* Rb2TlGaTe4 [I-42m, No. 121]: ML-r2SCAN+rVV10 hole mass (in the ab plane) 0.73 m_e
* Cs4SrMg3F12 [R-3m, No. 166]: ML-r2SCAN meta-GGA hole mass (in the ab plane) 15.5 m_e
* K3Ca3InAs4 [P3, No. 143]: ML-r2SCAN+rVV10 hole mass (in the ab plane) 2.14 m_e
* Ge4Ta2O9 [P-3c1, No. 165]: ML-r2SCAN+U hole mass (in the ab plane) 0.94 m_e
* layered hexagonal MgMoN2: ML-r2SCAN meta-GGA hole mass (in the ab plane) 0.38 m_e
* La2GeBr2 [P-3m1]: ML-r2SCAN+rVV10 hole mass (in the ab plane) 1.32 m_e
* Ag2Mg(TeO3)2 [R-3m, No. 166]: ML-r2SCAN meta-GGA hole mass (in the ab plane) 4.1 m_e
* RaCd2S3 [P-3m1]: ML-r2SCAN+rVV10 hole mass (in the ab plane) 1.05 m_e
* CoPtNbO6 [P42nm]: ML-r2SCAN+U hole mass (in the ab plane) 3.9 m_e
* La2H4Te [R-3m, No. 166]: ML-r2SCAN meta-GGA hole mass (in the ab plane) 0.39 m_e
* Li2IrTeO6 [R3, No. 146]: ML-r2SCAN meta-GGA hole mass (in the ab plane) 4.2 m_e
* Be3Ga2Si6O18 [P6/mcc, No. 192]: ML-r2SCAN meta-GGA hole mass (in the ab plane) 5.0 m_e
* Tl3LaS3 [R-3, No. 148]: ML-r2SCAN+rVV10 hole mass (in the ab plane) 0.78 m_e
* CoWO3(BO3) [P-3]: ML-r2SCAN+U hole mass (in the ab plane) 4.0 m_e
* CePaS4 [I41/amd, No. 141]: ML-r2SCAN meta-GGA hole mass (in the ab plane) 15.6 m_e
* Na5CrO2Se [P4/mmm]: ML-r2SCAN meta-GGA hole mass (in the ab plane) 13.0 m_e
* HfNF [R-3m, No. 166]: ML-r2SCAN meta-GGA hole mass (in the ab plane) 1.02 m_e
* HgGa2S2 [R-3m, No. 166]: ML-r2SCAN+rVV10 hole mass (in the ab plane) 1.19 m_e
* Nd2Zr2O7 [I41/a, No. 88]: ML-r2SCAN+U hole mass (in the ab plane) 2.68 m_e
* Bi2SnSe4 [R-3m, No. 166]: ML-r2SCAN+rVV10 hole mass (in the ab plane) 0.293 m_e
* ordered K0.2Rb0.8Br [I4/m, No. 87]: ML-r2SCAN+rVV10 hole mass (in the ab plane) 4.4 m_e
* Pa3Be2Cd3Cu3Cl22 [P-31c, No. 163]: ML-r2SCAN+rVV10 hole mass (in the ab plane) 29.8 m_e
* Ag2Hf3OF12 [R-3m]: ML-r2SCAN meta-GGA hole mass (in the ab plane) 20.1 m_e
* ZnRu2O6 [P42/mnm, No. 136]: ML-r2SCAN meta-GGA hole mass (in the ab plane) 2.20 m_e